Estimates, from a fitted model

For each compound: ML-estimated bulk modulus [GPa]; ML-estimated formation enthalpy per atom [eV/atom]
FePtSc, 153 -0.73
VAgBaO4, 63 -2.3
I4/mmm ErFe1.94Ni0.06Si2, 138 -0.61
Al2.01SiO4.43F1.8H0.2, 161 -3.5
TlAl2F7, 56 -3.4
Be4Si2H2S9, 36.2 -0.9
monoclinic BaSe2F10 (#15), 20.4 -2.4
Ca0.99Pb0.01CS3, 36.0 -1.0
hexagonal CuK3 (#187), 6.9 0.12
GaAs0.84Sb0.16, 71 -0.37
K2Pt0.99Zn0.01Br6, 14.9 -1.2
NiO4Y2, 152 -3.1
K4SrO3, 38.7 -1.7
GdBe2Sb5O11, 55 -2.1
Co1.3Al1.7O4, 210 -2.7
cobalt metaborate, 197 -2.3